Estimates for ideal, clean interfaces

At the ML-estimated r2SCAN+rVV10 level, a ZrB<sub>2</sub>(10-11)/TaSe<sub>3</sub>(001) junction shows a work of separation of 1.56 J m-2.
According to ML-estimated r2SCAN+rVV10, a HoTe(100)/Ni(111) junction has a work of separation of 2.31 J m-2.
At the ML-estimated r2SCAN+rVV10 level, Fm-3m Au(111) on P63/mmc BaAgP(0001) (remark: this method failed a lab check: work of separation) shows a work of separation of 1.02 J m-2.
According to ML-estimated r2SCAN+rVV10, a HgIn(01-12)/SrIn<sub>2</sub>O<sub>4</sub>(100) junction (remark: this method failed a lab check: work of separation) has a work of separation of 1.47 J m-2.
At the ML-estimated r2SCAN+rVV10 level, P63/mmc Ti(10-11) on P-1 HfZrO4(110) [baddeleyite (110)] (remark: this method failed a lab check: work of separation) shows a work of separation of 2.7 J m-2.
According to ML-estimated r2SCAN+rVV10, a MnIr(110)/Ir<sub>3</sub>Si(001) junction has a work of separation of 5.85 J m-2.
At the ML-estimated r2SCAN+rVV10 level, a Nb<sub>3</sub>B<sub>4</sub>(001)/Cu<sub>3</sub>TaSe<sub>4</sub>(110) junction (remark: this method failed a lab check: work of separation) shows a work of separation of 1.96 J m-2.
According to ML-estimated r2SCAN+rVV10, a tetragonal YSi<sub>2</sub>(103)/Pd<sub>2</sub>Ge(10-10) junction has a work of separation of 2.63 J m-2.
At the ML-estimated r2SCAN+rVV10 level, an Y<sub>2</sub>BiO<sub>2</sub>(101)/ZrN(100) junction shows a work of separation of 1.25 J m-2.
According to ML-estimated r2SCAN+rVV10, a LaS(100)/PtGeSe(010) junction (remark: this method failed a lab check: work of separation) has a work of separation of 1.81 J m-2.
At the ML-estimated r2SCAN+rVV10 level, Pm-3m HoHg(100) on P21/m TaSe3(001) shows a work of separation of 2.6 J m-2.
At the ML-estimated r2SCAN+rVV10 level, the interface between Cr(110) and PbWO<sub>4</sub>(001) (remark: this method failed a lab check: a work of adhesion's change between two substrates) shows a work of separation of 1.73 J m-2.
According to ML-estimated r2SCAN+rVV10, I4/mmm VNi3(001) on P6/mmm YbSi2(11-21) has a work of separation of 3.51 J m-2.
According to ML-estimated r2SCAN+rVV10, R-3c Ni3C(10-14) on Pm-3m Sc3InN(100) has a work of separation of 3.76 J m-2.
At the ML-estimated r2SCAN+rVV10 level, a ThCu<sub>2</sub>P<sub>2</sub>(0001)/KDyS<sub>2</sub>(0001) junction shows a work of separation of 0.38 J m-2.
According to ML-estimated r2SCAN+rVV10, I4/mcm Hf2Ge(101) on P63mc AlN(10-10) (remark: this method failed a lab check: work of separation) has a work of separation of 2.09 J m-2.